Estimated by a model fitted to DFT

beta-silicon nitride, C substituting for N adjacent to In substituting for Si
functional: surrogate HSE06
binding energy (positive if they attract) (C_N(+1) + In_Si(-1) → C_N–In_Si(0)): 1.01 eV

baddeleyite-type hafnium dioxide, Li substituting for Hf adjacent to Mn substituting for Hf
functional: ML-HSE06
binding energy (positive if they attract) (Li_Hf(0) + Mn_Hf(0) → Li_Hf–Mn_Hf(0)): 0.96 eV

wurtzite GaN in P63mc, Hf on Ga's site next to Hf on Ga's site
functional: surrogate HSE06
binding energy (positive if they attract) (Hf_Ga(+1) + Hf_Ga(+1) → Hf_Ga–Hf_Ga(+2)): -0.37 eV

hexagonal germanium oxide, Ti substituting for Ge adjacent to interstitial H
functional: ML-predicted HSE06
binding energy (positive if they attract) (Ti_Ge(0) + H_i(-1) → Ti_Ge–H_i(-1)): 0.59 eV

rutile stannic oxide, Sr substituting for Sn adjacent to interstitial H
functional: estimated HSE06
binding energy (positive if they attract) (between neutral defects): 3.02 eV

α-quartz silicon dioxide in No. 154, Be substituting for Si adjacent to interstitial Na
functional: estimated HSE06
binding energy (positive if they attract) (between neutral defects): 7.16 eV

IGZO in No. 10, interstitial Li adjacent to interstitial Mn, modeled as an ordered alloy
functional: ML-HSE06
binding energy (positive if they attract) (Fermi level at the valence band's top): -1.14 eV

α-aluminium oxide, Ti substituting for Al adjacent to interstitial Fe
functional: ML-predicted HSE06
binding energy (positive if they attract) (Fermi level at mid-gap): 0.53 eV

zinc-blende InP in F-43m, Ga on P's site next to Zr on In's site
functional: surrogate HSE06
binding energy (positive if they attract) (Ga_P(-1) + Zr_In(+1) → Ga_P–Zr_In(0)): 0.59 eV

diamond-cubic germanium, Si at a substitutional site adjacent to Sn at a substitutional site
functional: ML-HSE06
binding energy (positive if they attract) (between neutral defects): 0.01 eV

2H-aluminum nitride, Ba substituting for Al adjacent to Nb substituting for Al
functional: ML-predicted HSE06
binding energy (positive if they attract) (Ba_Al(-1) + Nb_Al(+1) → Ba_Al–Nb_Al(0)): 0.84 eV

cubic diamond (carbon), N at a substitutional site adjacent to interstitial Mn
functional: ML-HSE06
binding energy (positive if they attract) (N_C(0) + Mn_i(+1) → N_C–Mn_i(+1)): 2.96 eV

2H-molybdenum(IV) sulfide in No. 194, Sn substituting for Mo adjacent to interstitial Na
functional: ML-estimated HSE06
binding energy (positive if they attract) (Sn_Mo(-1) + Na_i(+1) → Sn_Mo–Na_i(0)): 0.49 eV

ordered Hf0.5Zr0.5O2 in No. 7, Al substituting for Hf adjacent to a missing Hf atom, modeled as an ordered alloy
functional: ML-estimated HSE06
binding energy (positive if they attract) (Al_Hf(-1) + v_Hf(-2) → Al_Hf–v_Hf(-3)): 0.65 eV

c-boron nitride, O substituting for N adjacent to Re substituting for B
functional: surrogate HSE06
binding energy (positive if they attract) (O_N(+1) + Re_B(0) → O_N–Re_B(+1)): 1.05 eV

monoclinic zirconium oxide, Cl substituting for O adjacent to S substituting for O
functional: ML-estimated HSE06
binding energy (positive if they attract) (Cl_O(+1) + S_O(+6) → Cl_O–S_O(+7)): -0.27 eV

bixbyite indium sesquioxide, Ga substituting for In adjacent to La substituting for In
functional: ML-predicted HSE06
binding energy (positive if they attract) (Ga_In(0) + La_In(0) → Ga_In–La_In(0)): 0.16 eV

2H-tungsten disulphide, C substituting for S adjacent to Si substituting for W
functional: estimated HSE06
binding energy (positive if they attract) (C_S(-1) + Si_W(-1) → C_S–Si_W(-2)): 0.12 eV

4H-silicon carbide, P substituting for C adjacent to Sn substituting for C
functional: surrogate HSE06
binding energy (positive if they attract) (P_C(+1) + Sn_C(+1) → P_C–Sn_C(+2)): -0.42 eV

MgO in Fm-3m, Be on Mg's site next to interstitial Cr
functional: surrogate HSE06
binding energy (positive if they attract) (Fermi level at the conduction band's bottom): 1.53 eV

zinc-blende gallium(III) phosphide in No. 216, Na substituting for Ga adjacent to interstitial O
functional: ML-HSE06
binding energy (positive if they attract) (between neutral defects): 0.83 eV

zincite (zinc(II) oxide), Cl substituting for O adjacent to interstitial Na
functional: estimated HSE06
binding energy (positive if they attract) (between neutral defects): -0.43 eV

cubic yttrium(III) oxide in No. 206, As substituting for O adjacent to Zr substituting for Y
functional: ML-estimated HSE06
binding energy (positive if they attract) (As_O(+1) + Zr_Y(+1) → As_O–Zr_Y(+2)): 0.34 eV

sinoite (disilicon dinitride oxide), As substituting for Si adjacent to Cd substituting for Si
functional: ML-HSE06
binding energy (positive if they attract) (As_Si(-1) + Cd_Si(-2) → As_Si–Cd_Si(-3)): -0.89 eV

A-type lanthanum(III) oxide, Al substituting for La adjacent to P substituting for La
functional: ML-estimated HSE06
binding energy (positive if they attract) (Al_La(+1) + P_La(+2) → Al_La–P_La(+3)): 0.32 eV

2H-tungsten diselenide, N substituting for Se adjacent to interstitial C
functional: ML-estimated HSE06
binding energy (positive if they attract) (Fermi level at the conduction band's bottom): 1.33 eV

diamond cubic silicon, Sb at a substitutional site adjacent to interstitial vanadium
functional: ML-estimated HSE06
binding energy (positive if they attract) (between neutral defects): 0.34 eV

zinc-blende gallium(III) arsenide in No. 216, C substituting for Ga adjacent to N substituting for As
functional: ML-HSE06
binding energy (positive if they attract) (C_Ga(0) + N_As(0) → C_Ga–N_As(0)): 0.37 eV

β-gallia, Sc substituting for Ga adjacent to interstitial Be
functional: surrogate HSE06
binding energy (positive if they attract) (Fermi level at mid-gap): 0.07 eV

cubic BAs in F-43m, Nb on B's site next to Re on B's site
functional: ML-HSE06
binding energy (positive if they attract) (Fermi level at mid-gap): 0.38 eV

C-type scandium(III) oxide, Mo substituting for Sc adjacent to interstitial H
functional: ML-estimated HSE06
binding energy (positive if they attract) (Mo_Sc(+3) + H_i(+1) → Mo_Sc–H_i(+4)): -0.64 eV

alpha-stannous oxide in No. 129, Al substituting for Sn adjacent to Hf substituting for Sn
functional: ML-estimated HSE06
binding energy (positive if they attract) (Fermi level at the valence band's top): 0.04 eV